# Learned estimates of DFT results for known or invented materials

Within ML-r2SCAN and HSE06, B2 Ni1 O6 Sr2 [P2_1/c] is found to have a high-frequency dielectric constant of 3.09.
Ca8 Cl16 I3 Li1 Rb4 Te1 [P1] was studied in ML-HSEsol, where its high-frequency dielectric constant equals 2.76.
Within ML-DFT-r2SCAN, Cs2Al2O(AsO4)2 [P-1] is found to have a high-frequency dielectric constant of 2.50.
Within ML-DFT-r2SCAN, Ag5VS4F2 [Amm2] is found to have a high-frequency dielectric constant of 9.8.
Within ML-DFT-r2SCAN, ordered Cd0.5Mg0.5S [P-4m2] is found to have a high-frequency dielectric constant of 4.54.
Ca1 Gd2 O6 Zr1 [P2_1/c] was studied in ML-HSE06, on the structure from r2SCAN, where its high-frequency dielectric constant equals 3.96.
scandium trichloride (ScCl3) [R-3] was studied in ML-r2SCAN and r2SCAN+rVV10, where its high-frequency dielectric constant equals 3.29.
CaSiO3 [R-3] was studied in ML-DFT-r2SCAN, where its high-frequency dielectric constant equals 3.20.
F5 O1 Pb2 Y1 [Imma] was studied in ML-DFT-HSE06, where its high-frequency dielectric constant equals 3.09.
C14H14O2S [Pc] was studied in ML-DFT-HSE06, where its high-frequency dielectric constant equals 2.86.
Within ML-DFT-r2SCAN, Bi1 Cs3 O3 [P2_13] is found to have a high-frequency dielectric constant of 3.28.
Within ML-DFT-r2SCAN, NZP-type calcium titanium phosphate is found to have a high-frequency dielectric constant of 3.50.
Within ML-DFT-HSE06, Hf1 O12 Sn6 Th2 [P4_2bc] is found to have a high-frequency dielectric constant of 5.14.
Br2 Cl1 Li2 Rb1 [P-3] was studied in ML-DFT-r2SCAN, where its r2SCAN electronic dielectric constant equals 2.53.
Bi2 Mg1 Se4 [C2/m] was studied in ML-DFT-r2SCAN, where its high-frequency dielectric constant equals 10.5.
Cd2 F18 Sn3 Sr3 Zn1 [P-1] was studied in ML-DFT-HSE06, where its high-frequency dielectric constant equals 2.68.
strontium tetraborate (SrB4O7) [Pnma] was studied in ML-DFT-r2SCAN, where its high-frequency dielectric constant equals 3.01.
Within ML-DFT-r2SCAN, Al4 Be1 Ge2 N8 Zn1 [Cmmm] is found to have a r2SCAN electronic dielectric constant of 4.78.
Ag1 F6 In1 Zn1 [R3] was studied in ML-r2SCAN and r2SCAN+rVV10, where its high-frequency dielectric constant equals 2.45.
Within ML-r2SCAN and HSE06, HgTa2O6 [Pnma] is found to have a high-frequency dielectric constant of 5.04.
La2 Ni2 O11 Sr2 Ti2 [P4/mmm] was studied in ML-r2SCAN and HSE06, where its high-frequency dielectric constant equals 4.79.
Within ML-DFT-r2SCAN, AgCd2InSe2S2 [Cm] is found to have a r2SCAN electronic dielectric constant of 7.08.
Within ML-DFT-HSE06, Ag1 Na1 S3 Si1 [C222_1] is found to have a high-frequency dielectric constant of 4.58.
La2 Rb3 Se2 Te4 Y1 [Pmm2] was studied in ML-r2SCAN and r2SCAN+rVV10, where its high-frequency dielectric constant equals 5.43.
Be2 Cd1 S5 Zn2 [P1] was studied in ML-r2SCAN and r2SCAN+rVV10, where its high-frequency dielectric constant equals 5.28.
Hf4 O16 Sn1 Zn7 [Pbcn] was studied in ML-DFT-r2SCAN, where its high-frequency dielectric constant equals 4.43.
Within ML-r2SCAN and r2SCAN+rVV10, Al4 Ba1 Mg7 Te14 [Cm] is found to have a high-frequency dielectric constant of 5.76.
Within ML-DFT-r2SCAN, Nb1 O4 V1 [Pbcn] is found to have a r2SCAN electronic dielectric constant of 7.75.
H1 K1 N2 Pt1 [P2_12_12_1] was studied in ML-r2SCAN and r2SCAN+rVV10, where its high-frequency dielectric constant equals 5.59.
Au1 Pu1 S7 Tl1 [P4/mmm] was studied in ML-DFT-r2SCAN, where its r2SCAN electronic dielectric constant equals 8.4.
Bi2 O6 Sn1 Zn1 [R3] was studied in ML-DFT-HSE06, where its high-frequency dielectric constant equals 5.12.
Within ML-DFT-r2SCAN, Al2 Ge2 O13 Ti3 [P312] is found to have a r2SCAN electronic dielectric constant of 4.56.